Learned estimates of DFT results (not simulated directly).

1. Ba1 Cu1 Ge1 (P63/mmc, hexagonal), v_Ge⁰ defect, Ge-rich limit: ML-r2SCAN formation energy 1.48 eV
2. As2 Bi1 Cr1 O6 (P21/c, monoclinic), v_O⁰ defect, O-rich limit: ML-r2SCAN+U formation energy 3.51 eV